{"compound": "La3CuGeSe7", "space_group": "P63, No. 173", "system": "Zr substituting for La (Zr(La))", "method": "ML-HSE06", "remark": "further charges may be stable", "(0/−) thermodynamic transition level above the valence band edge [eV]": 1.92}